Surrogate-model predictions

ML-estimated HSE predicts that Fe in an interstitial position neighboring K in an interstitial position in ferroelectric orthorhombic hafnium oxide (remark: shallow levels aren't counted) has a (4+/3+) thermodynamic transition level above the valence band edge of 1.64 eV.